Estimates, from a fitted model

The ML-estimated highest Γ-point phonon frequency of EuIn6 has a value of 151 cm⁻¹.
The ML-estimated highest optical phonon frequency of KNb0.87Ta0.13O3 equals 775 cm⁻¹.
The ML-estimated highest zone-centre phonon frequency of Ru2ScSi2 is on the order of 58.6 meV.
Panel (b): GdAs2, room-temperature ML-estimated highest optical phonon frequency 236 cm-1.
Lab notebook, p. 12: BrOSb, ML-estimated highest optical mode frequency = 570 wavenumbers
BrCuSe2 is associated with an ML-estimated highest optical phonon frequency of 230 cm⁻¹.